Estimated by a model fitted to DFT

crystal	symmetry	case	method	result
molybdenite (MoS2)	P63/mmc	nearest-neighbour configuration of one Hf atom in place of a host Mo atom and substitutional P on the S site	estimated HSE06	binding energy for E_F pinned at the valence band's top 0.4 eV
zinc-blende ZnS	-	complex of Te on the S sublattice and substitutional Sn on the Zn site at nearest-neighbour separation	estimated HSE06	binding energy (positive if they attract) (Sn_Zn(-2) + Te_S(0) → Sn_Zn–Te_S(-2)) 0.36 eV
4H-SiC	-	P atom occupying a Si site paired with W in place of one C atom	ML-predicted HSE06	energy released by the reaction P_Si(+1) + W_C(+2) → P_Si–W_C(+3) -0.82 eV
wurtzite GaN	-	complex of an O_N substitution and interstitial Li	ML-predicted HSE06	energy released by the reaction O_N(+1) + Li_i(+1) + 2 e⁻ → O_N–Li_i(0) -0.33 eV
diamond-cubic Ge	-	As in place of one Ge atom paired with a Na atom at an interstitial site	ML-HSE06	binding energy (positive if they attract) (Fermi level at mid-gap) -0.32 eV
alpha-quartz GeO2	-	first-neighbour pair formed by a single Sc atom replacing Ge and a single Ga atom replacing Ge	surrogate HSE06	association energy for Ga_Ge(-1) + Sc_Ge(0) → Ga_Ge–Sc_Ge(-1) 0.61 eV
monoclinic ZrO2	-	complex of an interstitial Mn atom and Ge substituting for Zr at nearest-neighbour separation	ML-predicted HSE06	complex binding energy, Ge_Zr(-2) + Mn_i(-1) → Ge_Zr–Mn_i(-3) 0.08 eV
hexagonal La2O3	-	H at an interstitial site directly beside the Ga-on-La substitution	estimated HSE06	binding energy (positive if they attract) (Ga_La(0) + H_i(+1) → Ga_La–H_i(+1)) 0.65 eV
α-Al2O3	-	S_O-Sc_Al pair	ML-estimated HSE06	binding energy (attraction positive) for S_O(+4) + Sc_Al(+1) → S_O–Sc_Al(+5) 0.72 eV
zinc-blende InP	-	Zn at a site normally held by In directly beside Ta substituting for In	ML-HSE06	pair binding energy (Ta_In(+1) + Zn_In(-1) → Ta_In–Zn_In(0)) 0.32 eV
InGaZnO4	P2/m	B_In substitution next to Si substituting for Ga, an ordered alloy	ML-HSE06	fixed-charge binding energy for B_In(0) + Si_Ga(+1) → B_In–Si_Ga(+1) 0.17 eV
zinc-blende GaAs	-	complex of substitutional Y on the Ga sublattice and a vacant As site	surrogate HSE06	charge-neutral pair binding energy 0.95 eV
monoclinic HfO2	P21/c	nearest-neighbor pair of a N atom at an interstitial site and In at a Hf site	ML-estimated HSE06	binding energy when E_F lies at mid-gap -0.02 eV
rutile SnO2	-	Cd in place of one Sn atom next to substitutional P on the Sn sublattice	ML-HSE06	binding energy (positive if they attract) (Cd_Sn(-1) + P_Sn(+1) → Cd_Sn–P_Sn(0)) 1.14 eV
C	Fd-3m	Ca replacing a C atom next to interstitial C	ML-HSE06	E_B (neutral) 4.7 eV
HfZrO4	Pc	1NN complex of substitutional C on the O site with Sr at a site normally held by Zr, an ordered alloy	ML-HSE06	equilibrium binding energy at the conduction band's bottom -1.26 eV